Crystal, Symmetry, Case, Functional, Remark, Result
monolayer SnS₂ contacted by Zr (0001), -, -, ML-r2SCAN+rVV10, -, Wad (unrelaxed) 8.7 J m-2
Y₄CoRh, C2/c, -, ML-r2SCAN, -, estimated electronic band gap 0.0 eV
Cu₂ZnTiSe₄, Pmn2₁, (105) surface, ML-r2SCAN, -, specific surface energy 0.3 J m-2
Y₂ScRh₄Al, I4/mmm, (001) surface, ML-r2SCAN, -, specific surface energy 1.6 J m-2
W₃Ru₄, Cmcm, -, ML-r2SCAN, -, estimated electronic band gap 0.0 eV
amorphous Zr79La21 oxide, -, -, ML-r2SCAN with HSE06's shift, a learned potential made the glass; this method failed a lab check, estimated optical band gap Eg from the Tauc plot 5.2 eV
GaAs₁₋ₓPₓ (x = 0.125)/GaAs₁₋ₓPₓ (x = 0.5625) interface (substrate: Al₀.₆₈₇₅Ga₀.₃₁₂₅As(001)), -, -, ML-HSE06 with spin–orbit coupling, this method failed a lab check, band offset VBM(GaAs₀.₈₇₅P₀.₁₂₅) − VBM(GaAs₀.₄₃₇₅P₀.₅₆₂₅) 0.1 eV
CrFeMo10As5P8, Amm2, -, ML-PBEsol, -, estimated electronic band gap 0.0 eV